# Machine-learning estimates for possibly hypothetical materials

[ML-r2SCAN] BaS3O10 in P21/c, monoclinic, (001) face, from the bulk band edges: ionization potential (IP) = 8.8 eV
[an ML model of a learned potential] a-Ge9As43Te23Se25: ρ_mass = 4.7 g cm⁻³
[ML-r2SCAN] Sr2Ir3ZnGe4 in P63/mmc: estimated band-gap energy = 0.0 eV
[ML-r2SCAN] K4Mg3BeAs4 in P-42m, temperature: 300: directionally averaged lattice thermal conductivity κ_l at 300 K for a monoisotopic composition (Peierls–Boltzmann equation, r2SCAN) = 2.8 W/m·K
[ML-r2SCAN+rVV10 with HSE06 band edges] Na2O(111)/Pt3Sn(111) interface: electron barrier height = 2.3 eV
[ML-r2SCAN+rVV10] Sr2MgTi2O7 in P-421m, tetragonal: directionally averaged lattice thermal conductivity κ_l at 300 K for a monoisotopic composition (Peierls–Boltzmann equation, r2SCAN) = 2.5 W/m·K
[ML-r2SCAN+rVV10 with HSE06 band edges] ZnAl2O4(001)/RuAl(110) interface: electron barrier height = 2.5 eV
[ML-r2SCAN with HSE06 band edges] interface between YSb and H-terminated diamond(111) (remark: this method failed a lab check): electron barrier height = 3.8 eV
[ML-r2SCAN+rVV10 with HSE06 band edges] tetragonal TiAl(001) on hexagonal BaNiO3(11-20) (remark: this method failed a lab check): electron barrier height = 0.4 eV
[ML-r2SCAN] Ni4CuSi in C2/m, monoclinic: formation energy per atom = -0.2 eV per atom
[ML-r2SCAN] a-Mo28B72 (remark: a learned potential made the glass; the modulus is about 15% above a fully relaxed glass's): tensile modulus = 281 GPa
[ML-r2SCAN+rVV10] WSi2(001)/Ir(111) interface (remark: this method failed a lab check): separation work = 5.0 J m⁻²
[ML-HSE06] LiScTe2 in P-4m2, tetragonal: estimated band-gap energy = 2.5 eV
[ML-r2SCAN] Cu2Cd2O5 in I41/amd, (101) surface: ionization potential (IP) = 5.8 eV
[ML-r2SCAN+rVV10 with HSE06 band edges] tetragonal Ir3Si(001) on orthorhombic Ca3GeO(110) (remark: this method failed a lab check): electron barrier height = 0.7 eV
[ML-r2SCAN] PrAlGa3 in Cmcm, orthorhombic, (150) face: surface formation energy = 0.8 J m⁻²